Sc₃MgTiN₅ (space group I4mm) was studied in ML-GGA-PBEsol, where its bulk modulus equals 209 GPa.